{"formula": "bilayer Bi2Te2S", "xc": "ML-r2SCAN+rVV10", "remark": "this method failed a lab check", "W_sep [J/m^2]": 0.289}
{"formula": "bilayer Nb2AgSe4", "xc": "ML-r2SCAN+rVV10", "remark": "this method failed a lab check", "W_sep [J/m^2]": 0.413}
{"formula": "bilayer FeIn2O4", "xc": "ML-r2SCAN+rVV10", "remark": "this method failed a lab check", "W_sep [J/m^2]": 0.374}
{"formula": "bilayer Nb2O5", "xc": "ML-r2SCAN+rVV10", "remark": "this method failed a lab check", "W_sep [J/m^2]": 0.435}